Q: What does ML-r²SCAN give for GaU5Ta4 [#47]?
A: The interband ε2 (1.25 eV) is 52.6.

Task: estimate the ML-r²SCAN result for Pt2Pd2ScLa [#164].
Answer: interband ε2 (1.25 eV) 23.2

Q: What does ML-r²SCAN give for Al5Pt3Y2 [#36]?
A: The interband ε2 (1.25 eV) is 28.3.

Q: What does ML-r²SCAN give for ThPd2La4 [#139]?
A: The interband ε2 (1.25 eV) is 34.6.